Surrogate-model predictions

At the ML-predicted DFT-HSE06 level, carbon incorporated on the silicon sublattice next to rhenium incorporated on the silicon sublattice in alpha-quartz silica shows an association energy for C_Si^× + Re_Si^•• ⇌ (C_Si-Re_Si)^•• (positive if bound) of 0.74 eV.
At the surrogate DFT-HSE06 level, zirconium incorporated on the germanium sublattice next to a vacancy on the oxygen sublattice in α-quartz germanium dioxide in P3_121 shows an association energy for Zr_Ge^× + V_O^× ⇌ (Zr_Ge-V_O)^× (positive if bound) of -0.45 eV.
According to estimated DFT-HSE06, a substitutional palladium impurity next to copper at an interstitial site in silicon (Si) has an association energy for Pd_Si^× + Cu_i^• ⇌ (Pd_Si-Cu_i)^• (positive if bound) of 0.5 eV.
At the ML-DFT-HSE06 level, a substitutional aluminum impurity next to potassium at an interstitial site in cubic diamond (carbon) shows an association energy for Al_C^× + K_i^• ⇌ (Al_C-K_i)^• (positive if bound) of 0.85 eV.
According to ML-predicted DFT-HSE06, Mg on Ca's site next to N on F's site in CaF2 in Fm-3m has an association energy for Mg_Ca^× + N_F^•• ⇌ (Mg_Ca-N_F)^•• (positive if bound) of 0.84 eV.
At the surrogate DFT-HSE06 level, C on Ga's site next to Ta on Ga's site in wurtzite GaN in P63mc shows an association energy for neutral pair from neutral constituents (positive if bound) of 1.12 eV.
According to estimated DFT-HSE06, In on Al's site next to Mn on Al's site in θ-Al2O3 in C2/m has an association energy for In_Al^× + Mn_Al^× ⇌ (In_Al-Mn_Al)^× (positive if bound) of 0.07 eV.
According to ML-estimated DFT-HSE06, sulfur incorporated on the nitrogen sublattice next to tantalum incorporated on the silicon sublattice in disilicon dinitride oxide (Si2N2O) in Cmc2_1 has an association energy for p-type limit, E_F = E_v (positive if bound) of -0.71 eV.
At the ML-DFT-HSE06 level, calcium incorporated on the indium sublattice next to sodium at an interstitial site in bixbyite indium oxide shows an association energy for neutral pair from neutral constituents (positive if bound) of 2.55 eV.
At the ML-DFT-HSE06 level, strontium incorporated on the carbon sublattice next to oxygen at an interstitial site in 4H-silicon carbide shows an association energy for neutral pair from neutral constituents (positive if bound) of 1.94 eV.
At the estimated DFT-HSE06 level, Al on Hf's site next to interstitial Ni in monoclinic HfO2 in P21/c shows an association energy for Al_Hf′ + Ni_i^•• ⇌ (Al_Hf-Ni_i)^• (positive if bound) of 1.48 eV.
According to ML-predicted DFT-HSE06, magnesium incorporated on the gallium sublattice next to molybdenum incorporated on the gallium sublattice in beta-gallium oxide has an association energy for E_F = E_v + E_g/2 (positive if bound) of 0.84 eV.